# A fitted model's guesses for materials that may not exist

Calculations on non-crystalline Y-Sc-La-O (cation ratio Y:Sc:La = 59:36:5) with ML-r²SCAN (remark: a learned potential made the glass) yield a static dielectric constant of 19.5.

With ML-r²SCAN, we obtain for a-Pb-Ge-Ni-Ga (32 at.% Ge, 18 at.% Ni and 7 at.% Ga, balance Pb) (remark: a learned potential made the glass) a static dielectric constant of 25.0.

Calculations on amorphous Hf73Mg23Sn4 oxide with ML-r²SCAN (remark: a learned potential made the glass) yield a static dielectric constant of 17.6.

With ML-r²SCAN, we obtain for non-crystalline As-Te-Ge-Se (24 at.% Te, 22 at.% Ge and 19 at.% Se, balance As) (remark: a learned potential made the glass) a static dielectric constant of 16.4.

Calculations on a-Ga-Sb-Sn (25 at.% Sb and 10 at.% Sn, balance Ga) with ML-r²SCAN (remark: a learned potential made the glass) yield a static dielectric constant of 26.1.

With ML-r²SCAN, we obtain for amorphous Sn60Zn21Ga19 oxide (remark: a learned potential made the glass) a static dielectric constant of 14.2.

Calculations on non-crystalline magnesium tantalum oxide (Mg0.87Ta0.13O1.195) with ML-r²SCAN (remark: a learned potential made the glass) yield a static dielectric constant of 12.2.

With ML-r²SCAN, we obtain for non-crystalline aluminum titanium hafnium oxide (Ti/(Al+Ti+Hf) = 0.2, Hf/(Al+Ti+Hf) = 0.09) (remark: a learned potential made the glass) a static dielectric constant of 12.7.

With ML-r²SCAN, we obtain for non-crystalline silicon strontium aluminum oxide (Sr/(Si+Sr+Al) = 0.37, Al/(Si+Sr+Al) = 0.24) (remark: a learned potential made the glass) a static dielectric constant of 8.5.

Calculations on amorphous Ti60La24Si16 oxide with ML-r²SCAN (remark: a learned potential made the glass) yield a static dielectric constant of 22.1.

Calculations on non-crystalline Ti-Zr-Hf-O (cation ratio Ti:Zr:Hf = 66:23:11) with ML-r²SCAN (remark: a learned potential made the glass) yield a static dielectric constant of 27.7.

Calculations on non-crystalline Si0.476C0.195N0.329:H (18 at.% H, 2.764 g/cm3) with ML-r²SCAN (remark: a learned potential made the glass) yield a static dielectric constant of 8.8.

Calculations on amorphous Ga57Nb19Al13Zr11 oxide with ML-r²SCAN (remark: a learned potential made the glass) yield a static dielectric constant of 13.9.

Calculations on amorphous Ni42Al41Ge17 oxide with ML-r²SCAN (remark: a learned potential made the glass) yield a static dielectric constant of 9.9.

Calculations on non-crystalline Y-Al-La-O (cation ratio Y:Al:La = 71:26:3) with ML-r²SCAN (remark: a learned potential made the glass) yield a static dielectric constant of 16.4.

With ML-r²SCAN, we obtain for amorphous Si44Al37B19 oxynitride with 17% N (remark: a learned potential made the glass) a static dielectric constant of 5.82.